Values estimated by a neural network for materials that may not exist:

Crystal  Space group  Case  Functional  Remark  Transition level ε(0/+1) measured from the VBM [eV]
KTcO4  I41/a  V on Tc's site  ML-DD-RSH-CAM  further charges may be stable  3.83
MgCO3  R-3c  Fe on Mg's site  ML-hybrid DFT (HSE06)  further charges may be stable  2.31
TeSe5  C2, no. 5  F_{Se} defect  ML-r2SCAN+rVV10 with HSE06 band edges  further charges may be stable  0.40
Sn7SiO16  Immm, no. 71  P_{Sn} defect  ML-hybrid DFT (HSE06)  further charges may be stable  3.02
CdSiP2  I-42d  Ce on Cd's site  ML-hybrid DFT (HSE06)  further charges may be stable  1.94
Cu2Sr4O7  P21/c, no. 14  Cl_{O} defect  ML-r2SCAN with HSE06 band edges  further charges may be stable  1.32
RbSbF6 (rubidium hexafluoroantimonate)  R-3, no. 148  Va_{Sb} defect  ML-hybrid DFT (HSE06)  further charges may be stable  2.70
W2SrRb2O8  R-3m, no. 166  Va_{O} defect  ML-r2SCAN with HSE06 band edges  further charges may be stable  3.46
W4Sc6Mg3Hf2O25  P21/c, no. 14  Sc_{Mg} defect  ML-r2SCAN with HSE06 band edges  further charges may be stable  1.89
TlRbCsSb  Imm2, no. 44  Al_{Tl} defect  ML-hybrid DFT (HSE06)  further charges may be stable  0.38
NbNa2O3F  C2/c, no. 15  Va_{O} defect  ML-hybrid DFT (HSE06)  further charges may be stable  4.00
cubic magnesium phosphide  -  Sc_{Mg} defect  ML-hybrid DFT (HSE06)  further charges may be stable  2.14